Machine-learning estimates, not calculations

Crystal; Functional; Remark; Interfacial work of separation [J/m²]
Pb (001) deposited on B-terminated Ta2B (001) (CuAl2 structure); ML-r2SCAN+rVV10; this method has passed no lab check, and failed one on pairs that react; 1.8
Im-3m Li(100) on P63/m Nb3S4(10-10); ML-r2SCAN+rVV10; -; 1.62
tetragonal InGaAs2 (100) [zincblende (110)]/tetragonal CsN3 (110) interface; ML-r2SCAN+rVV10; -; 0.18
Pm-3m RuAl(110) on I4/mmm Bi2O2Te(103); ML-r2SCAN+rVV10; this method failed a lab check: work of separation; 1.98